Task: estimate the ML-r2SCAN result for LuTlBr4 in P212121.
Answer: shear modulus 6.2 GPa

Q: What does ML-r2SCAN give for AlB3C3 in P21/c?
A: The bulk modulus is 150 GPa.

Q: What does ML-r2SCAN+rVV10 give for Be5Te4Se in I-4?
A: The formation energy is -0.55 eV/atom.

Task: estimate the ML-r2SCAN+U result for Mo4P8S7O21 in Cmcm.
Answer: mean electron effective mass 11.2 m_e

Task: estimate the ML-HSE06+SOC result for the In0.5Al0.125Ga0.375P/Al0.25Ga0.75As0.875Sb0.125 heterojunction on a (001) InP substrate (remark: this method failed a lab check).
Answer: electron barrier from the first layer into the second -0.15 eV

Task: estimate the ML-r2SCAN+rVV10 result for the Cu (111)–Sn-terminated CaSnO3 (010) interface (remark: this method failed a lab check).
Answer: work of separation 1.64 J/m²

Q: What does ML-r2SCAN give for a-SiO2 covered by Pt3Cd (remark: a learned potential made the glass)?
A: The unrelaxed work of separation is 0.43 J/m².

Task: estimate the ML-r2SCAN result for InSi2C2N in P3m1.
Answer: estimated band gap 1.46 eV

Task: estimate the ML-r2SCAN+rVV10 result for C14H16Co2O in P-1.
Answer: mean electron effective mass 11.1 m_e

Q: What does ML-r2SCAN give for the ScRh3/AlAs (001) interface?
A: The interface energy is 0.03 J/m².

Q: What does ML-r2SCAN give for Ba2ZnAu2 in P4/mbm?
A: The estimated band gap is 0.00 eV.

Q: What does ML-r2SCAN give for Sr11Y3HfTa3O19 in R3m?
A: The shear modulus is 73 GPa.

Task: estimate the ML-r2SCAN result for a neutral O vacancy in BaSrFe3Co3O11 in Pnnm (O-rich).
Answer: formation energy 2.76 eV

Task: estimate the ML-r2SCAN+rVV10 result for AuAl2TiS5 in P21/m.
Answer: mean electron effective mass 2.11 m_e

Q: What does ML-r2SCAN+U give for SrCuMgF6 in P213?
A: The hole mass is 43 m_e.

Task: estimate the ML-r2SCAN+rVV10 result for the FePt (001) (P4/mmm)/Na3OCl (100) (Pm-3m) interface (remark: this method failed a lab check).
Answer: work of separation 1.70 J/m²

Task: estimate the ML-r2SCAN result for the V3B2/AlGaN2 (0001) interface.
Answer: interface energy 1.61 J/m²

Q: What does ML-r2SCAN give for Zn2SiS4 (001) in I-42d (from the bulk band edges)?
A: The ionization energy is 6.51 eV.

Task: estimate the ML-r2SCAN+rVV10 result for C8H9As3Se2S2 in P-1.
Answer: bulk modulus 12.2 GPa

Q: What does ML-r2SCAN+rVV10 give for Mg2Al2Se5 (201) in C2?
A: The surface energy is 0.58 J/m2.

Task: estimate the ML-PBEsol result for Ge3As2 (01-15) in R-3c.
Answer: work function 4.63 eV

Q: What does ML-r2SCAN+rVV10 with HSE06 band edges give for the Ge vacancy in Ag2CdGeTe2S2 in Fmm2 (defect formation energy minimized over growth conditions) (remark: further charges may be stable)?
A: The formation energy with Fermi level in mid gap is 2.03 eV.

Task: estimate the ML-r2SCAN result for Zr3TiO8 (01-1) in P-1 (from the bulk band edges).
Answer: ionization energy 6.92 eV

Q: What does ML-r2SCAN+rVV10 give for the Pb (111)–HfN (001) interface (remark: this method failed a lab check)?
A: The work of separation is 1.47 J/m².

Task: estimate the ML-r2SCAN result for Pu2Si2O7 in C2/m.
Answer: mean electron effective mass 13.1 m_e

Task: estimate the ML-r2SCAN+rVV10 with HSE06 band edges result for the Ba2NF (10-14) (R-3m)/CdS (110) (F-43m) heterointerface.
Answer: valence offset (film less substrate) 1.16 eV

Task: estimate the ML-r2SCAN result for Ba10Cr6Si5Ni9H15O30 in I4/mmm.
Answer: estimated band gap 0.64 eV

Task: estimate the ML-HSE06 result for CaMg8CdSe10 in P1.
Answer: estimated band gap 3.30 eV

Q: What does ML-r2SCAN with hybrid band edges give for amorphous B2O3 on Si (remark: a learned potential made the glass; this method failed a lab check)?
A: The electron barrier is 3.71 eV.

Q: What does ML-r2SCAN+rVV10 give for a-Y0.73Bi0.14Hf0.13O1.565 (remark: a learned potential made the glass)?
A: The Young's modulus is 104 GPa.

Task: estimate the ML-r2SCAN+U result for Ag4Mn3OF11 in P1.
Answer: shear modulus 17.0 GPa

Q: What does ML-r2SCAN give for the (100) surface of Mg3Sc10Ni7Sn7Pd9 in Cmmm?
A: The surface energy is 1.38 J/m2.